Q: What does ML-r²SCAN+rVV10 give for Na(110) on MoN(10−11) (δ-MoN structure) (remark: this method failed a lab check)?
A: The work of separation is 1.36 J/m².

Task: estimate the ML-r²SCAN+rVV10 result for Cd(0001) on top of caesium chloride-structured RuSi(110) (remark: this method failed a lab check).
Answer: work of separation 1.59 J/m²

Q: What does ML-r²SCAN+rVV10 give for CuAu(101) on top of Sc-terminated aluminium diboride-structured ScB2(11−21) (remark: this method failed a lab check)?
A: The work of separation is 2.48 J/m².

Task: estimate the ML-r²SCAN+rVV10 result for Os(0001) on LaGaO3(120) (orthorhombic perovskite structure) (remark: this method failed a lab check).
Answer: work of separation 1.61 J/m²